Machine-learning estimates for real and hypothetical materials:

We ran ML-r2SCAN with HSE06 band edges on interstitial H in CsBH4 (P42/nmc) (remark: further charges may be stable) and found that its (+/0) thermodynamic transition level above the valence band edge is 4.06 eV.

We ran ML-HSE06 on Cs2MnFe2Te2Cl17 (No. 15) and found that its predicted energy gap is 1.79 eV.

We ran an ML model of a dielectric-dependent hybrid+SOC on the LaAl0.25In0.75O3/LaScO3 heterojunction, strained to Ba0.5Sr0.5TiO3 (001) (remark: this method failed a lab check) and found that its VBO (LaAl0.25In0.75O3 − LaScO3) is 0.21 eV.

We ran ML-r2SCAN on a (31-3)-oriented surface of barium iridium phosphide BaIr2P2 (No. 15) and found that its vacuum work function is 3.52 eV.

When the barium titanium zirconium nitride Ba2TiZrN4 (No. 99) (at T = 300 K) is calculated with ML-r2SCAN, the lattice thermal conductivity κ_pure of isotopically pure material is 6.3 W/(m·K).

We ran ML-r2SCAN+rVV10 on a (102)-oriented surface of Ga4GeSb2S (No. 121) and found that its valence band maximum below the vacuum level is 4.93 eV.

We ran ML-r2SCAN+rVV10 on the (121) surface of LaN2 (Immm) and found that its E_surf is 0.98 J/m^2.

We ran ML-r2SCAN on the calcium lanthanum ruthenium phosphide CaLa2Ru6P6 (No. 71) and found that its formation energy from the elements is -1.08 eV per atom.

When Ti5Ge3 on H-terminated diamond(001) is calculated with ML-r2SCAN with HSE06 band edges (remark: this method failed a lab check), the Schottky barrier height for electrons is 4.91 eV.

We ran ML-r2SCAN on C10H14O5 (No. 2) (temperature: 300) and found that its r2SCAN-BTE orientationally averaged lattice thermal conductivity at room temperature in the isotopically pure limit is 1.37 W/(m·K).

We ran ML-r2SCAN on TlMn2SiBr8 (No. 10) and found that its effective mass of electrons is 1.85 m_e.

When Zr3Si2 on BeTe(110) is calculated with ML-r2SCAN, the γ_int is 0.69 J/m^2.